These notes report only estimates from a machine-learned model of what the named methods would give, not calculations or measurements. Some random noise has been added.

Question: For a dopant-vacancy complex of composition S2Se2V in germanium, what is the cluster binding energy (isolated neutral vacancy and dopants minus the neutral cluster) in surrogate HSE06? Answer: about 8.51 eV.
[surrogate HSE06] The interstitial binding energy (relative to the existing neutral cluster and a distant neutral interstitial, positive if bound) for the defect in germanium made by adding a single Cl interstitial to a dopant-vacancy complex of composition N2V is about 3.6 eV.
Surrogate HSE06 | a complex of the Ru_i defect and a single Sr atom replacing Si at nearest-neighbour separation in SiGe, ordered as zinc blende (the real alloy is random) | neutral complex binding energy | 2.24 eV
Next is Nb at an interstitial site immediately neighbouring an extra Li atom between lattice sites in Ge (Fd-3m) (remark: all defects neutral), where surrogate HSE06 puts the pair binding energy at 1.05 eV.
Going by surrogate HSE06, the interstitial detachment energy (cost of moving the added interstitial far from the cluster, all species neutral) for B at an interstitial site held at a dopant-vacancy complex of composition Mg3V in Si (Fd-3m) should be about 2.65 eV.
The predicted binding energy (drop in energy from two distant neutral defects to one neutral pair) for W occupying one Si site with the Hf-on-Si substitution as its nearest neighbour in SiGe, ordered as zinc blende (the real alloy is random), using surrogate HSE06, is 0.5 eV.
